# Learned estimates of DFT results (not first-principles results)

compound & symmetry & system & method & remark & result \\
\hline
tantalum carbide in contact with gallium nitride (10-10) & - & - & ML-r2SCAN with HSE06 band edges & this method failed a lab check & Schottky barrier to the conduction band 0.54 eV \\
K4Li2ScV3Si5 & #99 & - & ML-DFT-r2SCAN & - & E_f -0.24 eV/atom \\
RbOGeN & #57 & (100) facet & ML-r2SCAN+rVV10 & - & valence band maximum below the vacuum level 3.37 eV \\
CoSi on amorphous HfO2 & - & - & ML-DFT-r2SCAN & a learned potential made the glass; this method failed a lab check & eWF 4.10 eV \\
cesium cadmium bromide & #221 & - & ML-r2SCAN+rVV10 & - & conduction-band effective mass 0.211 m_e \\
Ti3Mn4P4 & #71 & (011) facet & ML-DFT-r2SCAN & - & surface energy γ 1.61 J/m^2 \\
Ca5Al4 & #12 & - & ML-DFT-r2SCAN & - & plasma energy 2.61 eV \\
Mg3TeSe2 & #9 & Sb substitutional on Se (Sb_Se) & ML-r2SCAN+rVV10 with HSE06 band edges & further charges may be stable & ε(-1/0) − Ev 1.49 eV \\
PbTiO3 & P4mm & - & ML-DFT-r2SCAN & - & estimated bandgap energy 2.24 eV \\
Ga3Al gate on a-Al2O3 & - & - & ML-DFT-r2SCAN & a learned potential made the glass & unrelaxed W_sep 1.13 J/m^2 \\
Bi7Ti4TaO21 & #5 & (201) facet & ML-DFT-r2SCAN & - & surface energy γ 0.89 J/m^2 \\
W6HfO12 & #148 & (10-10) facet & ML-DFT-r2SCAN & - & surface energy γ 1.42 J/m^2 \\
Ti3NbGe4Pd2 & #2 & - & ML-DFT-r2SCAN & - & plasma energy 2.24 eV \\
Nd2Cr2Ge5Ru4 & #162 & - & ML-DFT-r2SCAN & - & rigidity modulus 72 GPa \\
cubic scandium trialuminide (110)/hexagonal Ti2GaC(0001) & - & - & ML-r2SCAN+rVV10 & this method failed a lab check & work of separation 3.60 J/m^2 \\
C6H4CdN4S2 & P21/m & temperature: 300 & ML-r2SCAN+rVV10 & - & average LTC at room temperature excluding isotope scattering, from r2SCAN Boltzmann transport calculations 1.07 W m⁻¹ K⁻¹ \\
amorphous Hf1O1.71N0.19 on Ge & - & - & ML-r2SCAN with hybrid band edges & a learned potential made the glass; this method failed a lab check & ΔEc (Hf1O1.71N0.19 relative to Ge) 2.39 eV \\
YGa2 on AlN(10-10) & - & - & ML-r2SCAN with HSE06 band edges & this method failed a lab check & Schottky barrier to the conduction band 2.42 eV \\
CsZr2N3 & #164 & - & ML-DFT-r2SCAN & - & rigidity modulus 76 GPa \\
CuSnAs2 & I-42d & - & ML-DFT-r2SCAN & without LO-TO splitting & highest phonon wavenumber at q = 0 (without LO–TO splitting) 234 cm^-1 \\
Dy3CoGaS7 & P63 & - & ML-DFT-r2SCAN & - & E_f -1.75 eV/atom \\
Sr2Ca(BO3)2 & #12 & - & ML-DFT-HSE06 & - & ion-clamped dielectric constant 2.90 \\
LiBrO4·3H2O & P63mc & - & ML-r2SCAN+U & without LO-TO splitting & highest phonon wavenumber at q = 0 (without LO–TO splitting) 3764 cm^-1 \\
MgSn(AsO4)2 & C2/m & - & ML-DFT-HSE06 & - & estimated bandgap energy 3.93 eV \\
glassy niobium boron yttrium oxide (B/(Nb+B+Y) = 0.43, Y/(Nb+B+Y) = 0.1) & - & - & ML-DFT-r2SCAN & a learned potential made the glass & ε(0) 13.2 \\
glassy SiTaON (25.2 at.% Si, 7.9 at.% Ta, 60.2 at.% O and 6.7 at.% N) & - & - & ML-r2SCAN+rVV10 & a learned potential made the glass & Young's modulus (Y) 78 GPa \\
rhenium(0001) on yttrium disilicate (111) & - & - & ML-r2SCAN+rVV10 with HSE06 band edges & - & Schottky barrier to the conduction band 2.35 eV \\
LaScO3 & I4/mcm & (112) surface & ML-DFT-r2SCAN & - & surface energy γ 1.27 J/m^2 \\
Nb3Au in contact with aluminum arsenide (110) & - & - & ML-DFT-r2SCAN & - & interfacial energy γ 0.95 J/m^2 \\
GaSb0.5As0.5/Al0.375Ga0.625As0.8125Sb0.1875 heterostructure grown on GaSb(001) & - & - & ML-HSE06+SOC & this method failed a lab check & conduction band offset (Al0.375Ga0.625As0.8125Sb0.1875 relative to GaAs0.5Sb0.5) 0.15 eV \\
tungsten(111)–1L arsenene interface & - & - & ML-r2SCAN+rVV10 & - & unrelaxed work of adhesion 4.85 J/m^2 \\
MgRh3B2 & #191 & - & ML-DFT-r2SCAN & - & electrical resistivity at 300 K 9.9 μΩ cm \\